This document contains no calculations or measurements, only machine-learned estimates of what each named method would give. Some random noise has been added.

The ML-estimated r2SCAN+rVV10 value of the work of separation (relaxed, with the impurity staying on whichever surface gives the lower energy) for a layer of Re(0001) on a substrate of zircon-type YVO4(100) with 6.7 C atoms per square nanometre sandwiched between them (remark: this method failed a lab check: a work of adhesion's change between two substrates) is 0.60 J/m².
As for the Os(0001)/B-ended aluminium diboride-type NbB2(0001) stack with 3.4e14 B atoms per square centimetre between the layers (remark: this method has passed no lab check, and failed one on pairs that react), the work of adhesion (energy per area to part the interface into relaxed surfaces, leaving the impurity where the energy is lower) with ML-estimated r2SCAN+rVV10 comes out at about 3.9 J/m².
The entry for CoAl(110) on B-ended ScB2(0001) (aluminium diboride structure) with S at an areal density of 12.9 nm^-2 between them (remark: not checked against measurements) records the ML-estimated r2SCAN work of separation (relaxed, with the impurity staying on whichever surface gives the lower energy) as about 1.0 J/m².
Entry for a layer of Cu(001) on a substrate of SnO(001) (litharge structure) with H at 0.89 monolayer coverage sandwiched between them (remark: this method failed a lab check: a work of adhesion's change between two substrates): ML-estimated r2SCAN+rVV10 relaxed separation work = 0.72 J/m².
As for Li(110) bonded to N-ended ε-Fe2N-type Ta2N(-12-11) with Si at a coverage of 1 ML in between (remark: not checked against measurements), the relaxed work of adhesion with ML-estimated r2SCAN comes out at about 1.9 J/m2.
We consider Na(110) on Ru-ended RuSi(111) (caesium chloride structure) with B at 8.2 atoms per nm² between them (remark: this method has passed no lab check, and failed one on pairs that react), for which the ML-estimated r2SCAN+rVV10 impurity-modified work of separation is 1.7 J/m².
Property: relaxed film-substrate work of separation; system: Mo(110) on NaCl(110) (rock salt structure) with B at an areal density of 9.1 nm^-2 between them (remark: this method failed a lab check: a work of adhesion's change between two substrates); ML-estimated r2SCAN+rVV10 value: about 0.5 J/m².
Evaluating the interfacial work of separation (both surfaces relaxed, impurity retained by the one that binds it more strongly) for an overlayer of Sn(100) on rock salt-type HfN(001) with an amount of Si equivalent to 1/4 ML at the buried interface (remark: this method has passed no lab check, and failed one on pairs that react) with ML-estimated r2SCAN+rVV10 gives 1.3 J/m².
